# Estimates from a network trained on simulations for materials that may not exist (not first-principles results)

We ran ML-r2SCAN meta-GGA on the (01-11) trigonal BaCa2P2 surface (P-3m1) and found that its VBM depth below vacuum is 3.45 eV.
When tetragonal WNi4Pd3 (I4/mmm) is calculated with ML-r2SCAN meta-GGA, the heat of formation is 0.01 eV atom⁻¹.
We ran ML-r2SCAN meta-GGA on Ca6InPt (I4/mmm) and found that its plasma frequency ω_p is 3.50 eV.
When cubic K2SiF6 (KSF) (Fm-3m) is calculated with ML-r2SCAN meta-GGA, the effective mass of electrons is 0.57 m₀.
When ZrMo2/Ge (110) is calculated with ML-r2SCAN meta-GGA, the interfacial energy is 0.05 J m-2.
When a vacant S site (Vac_S) in tetragonal SrAg2S2 (I41/amd) (optimal growth conditions for forming the defect) is calculated with ML-r2SCAN+rVV10 with HSE06 band edges (remark: further charges may be stable), the E_form (E_F at midgap) is 2.04 eV.
When Pb2VCl6 (R-3) is calculated with ML-r2SCAN+U+rVV10, the estimated E_g is 1.91 eV.
When a vacant O site (Vac_O) in orthorhombic AlPO4 (aluminium orthophosphate) (Pna21) is calculated with ML-r2SCAN with HSE06 band edges (remark: further charges may be stable), the (+1/0) donor level above the valence band is 2.01 eV.
We ran ML-r2SCAN meta-GGA on an amorphous SiO2/HfO2 stack with an oxide layer whose cations are 50% tantalum and 50% zirconium at a combined areal density of 10.9×10¹⁴ cm⁻² (remark: a learned potential made the glass; this method failed a lab check; the HfO2 is largely crystalline) and found that its V_t shift is -0.115 V.
We ran ML-HSE06 hybrid DFT on Sn on In's site in AgInGeTe4 (I-4) (remark: further charges may be stable) and found that its (0/−1) acceptor level above the valence band is 0.99 eV.
When trigonal ordered Mg0.2Zn0.8S (P3m1) is calculated with ML-r2SCAN meta-GGA, the modulus of elasticity in shear is 30.9 GPa.
When MgS/Si on Si(001) is calculated with ML-HSE06 + SOC (remark: this method failed a lab check), the band offset VBM(MgS) − VBM(Si) is -2.05 eV.
We ran ML-r2SCAN+rVV10 on monolayer GeSe/Fe (110) and found that its unrelaxed W_sep is 3.29 J m-2.
When monoclinic Ba2Ca3ZnAsN3 (P21/m) is calculated with ML-r2SCAN+rVV10, the average lattice thermal conductivity κ_L at room temperature without isotope scattering (Boltzmann transport equation, r2SCAN) is 2.37 W/(m·K).
We ran ML-r2SCAN meta-GGA on amorphous SiO2/HfO2 with an oxide layer of 75% V and 25% Ce (remark: a learned potential made the glass; this method failed a lab check; the HfO2 is largely crystalline) and found that its V_t shift is -0.356 V.
We ran ML-r2SCAN+rVV10 on rhombohedral CaHfGe2S6 (R3) and found that its heat of formation is -1.19 eV atom⁻¹.